Surrogate-model predictions

According to ML-r2SCAN+rVV10, TiSb<sub>2</sub>(110)/NaCl(110) (remark: this method failed a lab check: work of separation) has a W<sub>sep</sub> of 0.39 J m-2.
According to ML-r2SCAN+rVV10, ZrW<sub>2</sub>(110)/LaMg(110) has a W<sub>sep</sub> of 3.13 J m-2.
According to ML-r2SCAN+rVV10, Sb<sub>2</sub>Te(0001)/PtGe(001) has a W<sub>sep</sub> of 0.77 J m-2.
At the ML-r2SCAN+rVV10 level, ThOS(001)/SrS<sub>2</sub>(001) shows a W<sub>sep</sub> of 0.51 J m-2.
At the ML-r2SCAN+rVV10 level, TiB(001)/NaBr(100) (remark: this method failed a lab check: work of separation) shows a W<sub>sep</sub> of 0.82 J m-2.
According to ML-r2SCAN+rVV10, SrP(10-10)/CsAu(110) has a W<sub>sep</sub> of 0.71 J m-2.
According to ML-r2SCAN+rVV10, trigonal Si<sub>3</sub>N<sub>4</sub>(10-10)/Sr<sub>2</sub>Nb<sub>2</sub>O<sub>7</sub>(010) has a W<sub>sep</sub> of 1.8 J m-2.
According to ML-r2SCAN+rVV10, Sn(100) on Sc-ended ScB2(11−21) (aluminium diboride structure) (remark: this method has passed no lab check, and failed one on pairs that react) has a W<sub>sep</sub> of 1.71 J m-2.
According to ML-r2SCAN+rVV10, ScPt<sub>3</sub>(111)/V(111) has a W<sub>sep</sub> of 4.52 J m-2.
According to ML-r2SCAN+rVV10, PmPo(100)/NbRu(101) has a W<sub>sep</sub> of 2.36 J m-2.
At the ML-r2SCAN+rVV10 level, Ti<sub>2</sub>InN(0001)/NiSi(111) shows a W<sub>sep</sub> of 4.52 J m-2.
At the ML-r2SCAN+rVV10 level, Ge<sub>2</sub>As<sub>2</sub>Te<sub>5</sub>(0001)/PtS<sub>2</sub>(0001) shows a W<sub>sep</sub> of 0.3 J m-2.
According to ML-r2SCAN+rVV10, TiRu(100)/Ta<sub>2</sub>Se<sub>3</sub>(10-1) has a W<sub>sep</sub> of 2.33 J m-2.
At the ML-r2SCAN+rVV10 level, Nb(110)/TmIn<sub>3</sub>(100) shows a W<sub>sep</sub> of 2.99 J m-2.
According to ML-r2SCAN+rVV10, Zr<sub>2</sub>N<sub>2</sub>S(0001)/SiC(100) [F-43m] has a W<sub>sep</sub> of 3.07 J m-2.
According to ML-r2SCAN+rVV10, ScSe(100)/HgIn(01-12) has a W<sub>sep</sub> of 0.98 J m-2.
According to ML-r2SCAN+rVV10, V(111)/ThGe(100) has a W<sub>sep</sub> of 2.79 J m-2.
At the ML-r2SCAN+rVV10 level, Pb(001)/Mo-terminated CuAl2-type Mo<sub>2</sub>B(001) (remark: this method has passed no lab check, and failed one on pairs that react) shows a W<sub>sep</sub> of 2.15 J m-2.
At the ML-r2SCAN+rVV10 level, ZrH<sub>2</sub>(101)/LaCuO<sub>3</sub>(01-12) shows a W<sub>sep</sub> of 6.38 J m-2.
At the ML-r2SCAN+rVV10 level, P-3m1 Co2AlSi2(0001) on Pnnm OsSb2(010) (remark: this method failed a lab check: work of separation) shows a W<sub>sep</sub> of 1.81 J m-2.
According to ML-r2SCAN+rVV10, Hf<sub>5</sub>Al<sub>3</sub>N(10-10)/PrHg(100) has a W<sub>sep</sub> of 2.5 J m-2.
At the ML-r2SCAN+rVV10 level, V<sub>2</sub>GaC(10-10)/BaMg<sub>2</sub>P<sub>2</sub>(10-11) (remark: this method failed a lab check: work of separation) shows a W<sub>sep</sub> of 1.06 J m-2.
According to ML-r2SCAN+rVV10, I-43d Sc4C3(100) on Fm-3m NaI(100) has a W<sub>sep</sub> of 0.6 J m-2.
According to ML-r2SCAN+rVV10, Ni(100)/LuS(100) has a W<sub>sep</sub> of 2.73 J m-2.
According to ML-r2SCAN+rVV10, Cmcm ZrTe5(010) on Cmcm La3TaO7(110) (remark: this method failed a lab check: work of separation) has a W<sub>sep</sub> of 0.43 J m-2.
According to ML-r2SCAN+rVV10, Rh(001)/Hf-terminated orthorhombic perovskite-type SrHfO<sub>3</sub>(010) (remark: this method failed a lab check: a work of adhesion's change between two substrates) has a W<sub>sep</sub> of 1.73 J m-2.
At the ML-r2SCAN+rVV10 level, AgCoO<sub>2</sub>(0001)/Cr<sub>2</sub>O<sub>3</sub>(0001) shows a W<sub>sep</sub> of 1.84 J m-2.
According to ML-r2SCAN+rVV10, Ni<sub>3</sub>C(01-12)/Tl(10-11) has a W<sub>sep</sub> of 2.38 J m-2.
According to ML-r2SCAN+rVV10, WC(10-10)/KSnAs(10-10) (remark: this method failed a lab check: work of separation) has a W<sub>sep</sub> of 1.47 J m-2.
According to ML-r2SCAN+rVV10, NbB<sub>2</sub>(10-11)/ZnO(10-10) (remark: this method failed a lab check: work of separation) has a W<sub>sep</sub> of 1.53 J m-2.
According to ML-r2SCAN+rVV10, I-42d CuBSe2(101) on P21/m HfSe3(001) has a W<sub>sep</sub> of 0.42 J m-2.
At the ML-r2SCAN+rVV10 level, R-3m YOF(01-12) on P-3m1 Er2O2Se(0001) shows a W<sub>sep</sub> of 1.92 J m-2.